Estimated by a model fitted to DFT

Task: estimate the ML-estimated r²SCAN+rVV10 result for Im-3m Nb(110) on P21/m Pt6Si5(001).
Answer: work of separation 4.3 J/m²

Q: What does ML-estimated r²SCAN+rVV10 give for Fm-3m Cs2PbCl6(110) on P4/mbm KAlF4(001)?
A: The work of separation is 0.09 J/m².

Q: What does ML-estimated r²SCAN+rVV10 give for Ta2B(211) on a Li3N(11-20) substrate (remark: this method failed a lab check: work of separation)?
A: The work of separation is 2.82 J/m².

Task: estimate the ML-estimated r²SCAN+rVV10 result for MoP2(111) on a TlBr(110) substrate (remark: this method failed a lab check: work of separation).
Answer: work of separation 0.6 J/m²